crystal & symmetry & theory & total (electronic + ionic) dielectric constant \\
\hline
Sr$_3$SiO$_5$ (tristrontium silicate) & #108 & ML-r2SCAN & 17.6 \\
yttrium bismuth oxide Y$_3$BiO$_6$ & #29 & ML-r²SCAN and r²SCAN+rVV10 & 20.1 \\
GeS$_2$ (germanium disulfide) & #14 & ML-r²SCAN and r²SCAN+rVV10 & 6.47 \\
GaLiSb$_6$Te$_{12}$ & #157 & ML-HSE06 & 85 \\
ordered Mg$_{0.125}$Zn$_{0.875}$O & #156 & ML-r2SCAN & 8.3 \\
chromium titanium tantalum oxide CrTiTaO$_6$ & #35 & ML-r²SCAN+U and PBEsol+U & 47.0 \\
FrPbCO$_3$F & #187 & ML-r2SCAN & 20.7 \\
lithium indium aluminum selenide LiIn$_4$AlSe$_8$ & #111 & ML-r2SCAN & 10.0 \\
bismuth iridium oxide Bi$_2$IrO$_5$ & #36 & ML-r2SCAN & 41.1 \\
lead titanium oxide PbTiO$_4$ & #13 & ML-r²SCAN and r²SCAN+rVV10 & 32.1 \\
Sr2ZnTeO6 & Fm-3m & ML-r²SCANh & 18.3 \\
KS$_2$F$_9$ & #2 & ML-r²SCAN+rVV10 & 5.05 \\